{"compound": "Al4HfSe10Ti", "space_group": "P6_3mc", "method": "ML-r2SCAN", "non-SOC r2SCAN band gap [eV]": 0.67}
{"compound": "manganese tetrafluoride (MnF4)", "space_group": "C2/c", "method": "ML-r2SCAN", "non-SOC r2SCAN band gap [eV]": 2.17}